Crystal & Symmetry & Case & Method & Remark & Result \\
\hline
As$_{4}$CdMgSn$_{2}$ & I$\bar{4}$, no. 82 & Si incorporated on the Mg sublattice (SiMg) & ML-r²SCAN with HSE06 band edges & further charges may be stable & trap level E$_{t}$ − E$_{v}$ (+/0) 0.79 eV \\
FeCoP2 & P21/c & - & ML-r²SCAN & - & modulus of elasticity in shear 146 GPa \\
As$_{4}$CaMg$_{2}$MnO$_{14}$ & P2$_{1}$/c, no. 14 & - & ML-r²SCAN+U & - & heat of formation -2.11 eV atom⁻¹ \\
Zn0.6875Cd0.3125S0.8125Te0.1875/Zn0.8125Cd0.1875Se0.5625Te0.4375 on Zn0.75Cd0.25Se(001) & - & - & ML-HSE06 with spin–orbit coupling & this method failed a lab check & valence band offset (Zn$_{0.6875}$Cd$_{0.3125}$S$_{0.8125}$Te$_{0.1875}$ relative to Zn$_{0.8125}$Cd$_{0.1875}$Se$_{0.5625}$Te$_{0.4375}$) -0.57 eV \\
CaGe10N14 & P3m1 & (11-20) surface & ML-r²SCAN & - & ionization energy 5.36 eV \\
Hf$_{4}$Ni$_{2}$PSb & Pm, no. 6 & - & ML-r²SCAN & - & bulk resistivity at room temperature 53 μΩ cm \\
BiLi$_{2}$Mo$_{3}$Rb$_{10}$ & I4/mmm, no. 139 & - & ML-HSE06 & - & estimated E$_{g}$ 0.00 eV \\
Cl$_{4}$F$_{9}$H$_{10}$O & P6$_{3}$, no. 173 & - & ML-r²SCAN+rVV10 & - & m$_{h}$* 19.7 m0 \\